crystal & symmetry & method & E$_{coh}$ [eV/atom] \\
\hline
Ag2PF8 & P1 & ML-r2SCAN meta-GGA & 3.5 \\